CaV2O6 [P-31m]; ML-r2SCAN meta-GGA; hole mass: 2.22 m_e
AgF₁₀HZn₄ [Cmcm]; ML-r2SCAN meta-GGA; hole mass: 6.1 m_e
Zn2MnPN4 [I-42m]; ML-r2SCAN meta-GGA; hole mass: 1.07 m_e
C14H21NO [P21]; ML-r2SCAN+rVV10; hole mass: 10.7 m_e
PuSe₄Tl₂Y [P2/m]; ML-r2SCAN+rVV10; hole mass: 0.84 m_e
As₂F₂O₆Sn [P3̄]; ML-r2SCAN+rVV10; hole mass: 5.5 m_e
NiIn3O6 [P4122]; ML-r2SCAN+U; hole mass: 4.8 m_e
I₆Na₂TiTl [P1]; ML-r2SCAN+U+rVV10; hole mass: 3.3 m_e